1. Pt (111) [Fm-3m]/Sr₂Si (001) [Pnma] interface, fit 2: ML-r2SCAN+rVV10 d_min (film–substrate) 2.33 Å
2. Ta₂Se₃ (10-1) [P2₁/m]/NaCl (100) [Fm-3m] interface, fit 2: ML-r2SCAN+rVV10 d_min (film–substrate) 3.20 Å
3. Cu₂SnTe₃ (010) [Imm2]/La₂O₃ (0001) [P-3m1] interface: ML-r2SCAN+rVV10 d_min (film–substrate) 1.98 Å
4. R-3m Y2C(0001) on Fm-3m SrSe(100): ML-r2SCAN+rVV10 d_min (film–substrate) 3.04 Å
5. Ca₃SiO (100) [Pnma]/RuSi (110) [P2₁3] interface: ML-r2SCAN+rVV10 d_min (film–substrate) 2.36 Å
6. WSi₂ (001) [I4/mmm]/PbCl₂ (100) [Pnma] interface: ML-r2SCAN+rVV10 d_min (film–substrate) 2.20 Å
7. Hf₃Al₃C₅ (0001) [P6₃/mmc]/Ga₂AsP (100) [P-4m2] [zincblende (110)] interface: ML-r2SCAN+rVV10 d_min (film–substrate) 2.37 Å
8. F-43m GaSb(111)A on 4H SiC(0001)B, fit 2: ML-r2SCAN+rVV10 d_min (film–substrate) 2.09 Å